Within ML-r²SCAN+rVV10 with HSE06 band edges, the point defect $\mathrm{Tl_{Au}}$ in monoclinic TlAuS (#12) (in the growth that favours it most) (remark: further charges may be stable) is found to have a ΔH$_{f}$ (E$_{F}$ = E$_{VBM}$ + E$_{g}$/2) of 0.6 eV.

Within ML-HSE06 hybrid DFT, the (10-14) facet of rhombohedral La$_{2}$YAlS$_{6}$ (#148) (from the bulk band edges) is found to have an ionization potential (IP) of 6.4 eV.

Within ML-r²SCAN+rVV10, tetragonal LaTlTe$_{3}$ (#85) is found to have a m$_{h}$* of 0.6 m0.

Within ML-HSE06 hybrid DFT, rhombohedral CsPt$_{2}$Se$_{3}$ (#166) is found to have an estimated band gap of 1.7 eV.

ScNi2Ga on diamond(001) was studied in ML-r²SCAN with HSE06 band edges (remark: this method failed a lab check), where its φ$_{Bn}$ equals 4.1 eV.

VSn$_{2}$/InAs(110) was studied in ML-r²SCAN with HSE06 band edges (remark: this method failed a lab check), where its φ$_{Bn}$ equals -0.3 eV.

Within ML-r2SCAN meta-GGA, monoclinic Mg$_{3}$BeO$_{4}$ (#4) is found to have an average linear thermal expansion coefficient at 300 K of 6 10⁻⁶/K.

Within ML-r²SCAN+rVV10 with HSE06 band edges, a Ca(110) contact to hexagonal GaN(10-10) (remark: this method failed a lab check) is found to have a φ$_{Bn}$ of 1.1 eV.

Within ML-r²SCAN+rVV10, triclinic ordered Ba$_{0.5}$Sr$_{0.5}$LaTe$_{2}$SeAu (#1) is found to have an electron band mass of 0.6 m0.

Within ML-r2SCAN meta-GGA, tetragonal Nb$_{6}$MoCo (#139) is found to have a resistivity ρ at 300 K of 20 μΩ cm.

Within ML-HSE06 with spin–orbit coupling, Si0.3125Ge0.59375Sn0.09375/Sn on Ge(001) (remark: this method failed a lab check) is found to have a valence band step from Sn to Si$_{0.3125}$Ge$_{0.59375}$Sn$_{0.09375}$ of -0.2 eV.

The point defect $\mathrm{v_{Sb}}$[0] in monoclinic ZnSb$_{2}$ (#14) (Sb-rich) was studied in ML-r2SCAN meta-GGA, where its energy of formation equals 1.9 eV.

Within ML-r²SCAN+U, monoclinic Na$_{3}$CrO$_{4}$ (#4) is found to have a m$_{h}$* of 16 m0.

The (010) facet of monoclinic Ho$_{3}$AlIn$_{6}$Ag$_{2}$ (#8) was studied in ML-r2SCAN meta-GGA, where its surface energy per unit area equals 1.0 J/m².

Within ML-r2SCAN meta-GGA, monoclinic Al$_{4}$SnSe$_{7}$ (#7) is found to have a high-frequency dielectric constant ε$_{∞}$ (r2SCAN) of 5.7.

Within ML-r²SCAN+rVV10, glassy Si$_{16}$Hf$_{10.7}$Zr$_{6.7}$O$_{66.7}$ (remark: a learned potential made the glass) is found to have a formation energy relative to the pure elements of -3.3 eV per atom.